Approximate values: calculated results with some random noise added.

Estimated E_bind (neutral pair from neutral constituents, positive = bound) for N on O's site next to Si on Ge's site in α-quartz GeO2 (P3121) (approximate HSE06): -0.1 eV.
For a pair made of H at an interstitial site and Cl replacing Te in CdTe, the approximate HSE06 E_bind (neutral pair from neutral constituents, positive = bound) is 1.2 eV.
Using approximate HSE06, we find that the E_bind (neutral pair from neutral constituents, positive = bound) for La on Hf's site next to a vacancy of O in HfO2 (Pca21) is about 4.1 eV.
Checked the approximate HSE06 E_bind (neutral pair from neutral constituents, positive = bound) for a pair made of a vacancy on the O sublattice and N replacing O in monoclinic ZrO2 (P2_1/c) and got 2.93 eV.
The approximate HSE06 number for the E_bind (neutral pair from neutral constituents, positive = bound) of Ca on Al's site next to Sc on Al's site in wurtzite AlN (P63mc) is 0.25 eV.
In the case of a pair made of C at an interstitial site and a substitutional As dopant in Si, the E_bind (neutral pair from neutral constituents, positive = bound) from approximate HSE06 is 0.36 eV.
For the E_bind (neutral pair from neutral constituents, positive = bound) of N on O's site next to a vacancy of O in cubic Sc2O3 (Ia-3), approximate HSE06 yields 2.45 eV.
What does approximate HSE06 give for the E_bind (neutral pair from neutral constituents, positive = bound) of a pair made of H at an interstitial site and Al replacing Si in tetragonal ZrSiO4 (I4_1/amd)? about 5.7 eV.
For Si on Ga's site next to Sn on Ga's site in wurtzite GaN (P63mc), the E_bind (neutral pair from neutral constituents, positive = bound) expected from approximate HSE06 is -0.76 eV.
Density functional theory with approximate HSE06 puts the E_bind (neutral pair from neutral constituents, positive = bound) for a pair made of Nb replacing Zr and Ca replacing Zr in monoclinic ZrO2 (remark: the host may rearrange around Ca_Zr(0)) at about 2.11 eV.
At the approximate HSE06 level, the E_bind (neutral pair from neutral constituents, positive = bound) for a pair made of Zn replacing Ga and C replacing N in GaN is 0.9 eV.
According to approximate HSE06, the E_bind (neutral pair from neutral constituents, positive = bound) for a pair made of S replacing As and S replacing As in GaAs (remark: the host may rearrange around S_As–S_As(0)) equals 0.2 eV.
Turning to Be on C's site next to S on C's site in C (Fd-3m), the approximate HSE06 E_bind (neutral pair from neutral constituents, positive = bound) amounts to 9.1 eV.
For the E_bind (neutral pair from neutral constituents, positive = bound) of a pair made of a C interstitial and As replacing Si in 4H-SiC (P6_3mc), approximate HSE06 yields 1.4 eV.
The approximate HSE06 number for the E_bind (neutral pair from neutral constituents, positive = bound) of a pair made of a vacancy on the In sublattice and S replacing P in InP (remark: S_P–v_In can rearrange into a lower defect; v_In(0) can rearrange into a lower defect; the host may rearrange around v_In(0); v_In can rearrange into a lower defect) is 1.20 eV.
Q: What is the approximate HSE06 E_bind (neutral pair from neutral constituents, positive = bound) for a pair made of H at an interstitial site and Be replacing Ga in GaAs? A: 1.68 eV.
Approximate HSE06 E_bind (neutral pair from neutral constituents, positive = bound) for a pair made of O at an interstitial site and a substitutional Ge dopant in Si: -0.2 eV.
